Approximate values: calculated results with some random noise added.

The short answer is that the approximate r²SCAN migration barrier in all three dimensions for interstitial Pt diffusion in corundum Al2O3 (R-3c, doubly positive, unpaired electrons: 2) (remark: If the spin changes on the way, to 0 unpaired electrons, the barrier in r2SCAN could be as low as 1.50 eV; If the spin changes on the way, to 0 unpaired electrons, the barrier in HSE06 could be as low as 1.47 eV) is about 2.43 eV.
For a system consisting of Va_Al-mediated Si_Al diffusion in corundum Al2O3 (R-3c, doubly negative), the approximate HSE energy barrier for migration within the (0 0 1) plane is about 2.3 eV.
Within the approximate HSE approximation, the energy barrier for migration within the (0 1 0) plane for interstitial Zr diffusion in polar orthorhombic HfO2 (Pca2_1, doubly positive, unpaired electrons: 2) (remark: The search reached its limit of time before it had tried every likely hop, so a lower path is likelier than usual; r2SCAN's barrier changed by +0.51 eV from the smaller supercell to the larger, so it may not be converged in the cell's size; If the spin changes on the way, to 0 unpaired electrons, the barrier in r2SCAN could be as low as 2.00 eV; If the spin changes on the way, to 0 unpaired electrons, the barrier in HSE06 could be as low as 2.05 eV) takes the value about 2.84 eV.
For the migration barrier in all three dimensions of interstitial Li diffusion in ZnSe (singly positive), approximate HSE yields 0.68 eV.
The short answer is that the approximate r²SCAN Em along [0 0 1] for interstitial H diffusion in zircon-type ZrSiO4 (I4_1/amd, singly positive) is 1.2 eV.
